{"formula": "monoclinic O5PdTe2 (11-2) surface", "sg": "C2/c", "case": "from the bulk band edges", "xc": "ML-r²SCAN+rVV10", "IP [eV]": 4.94}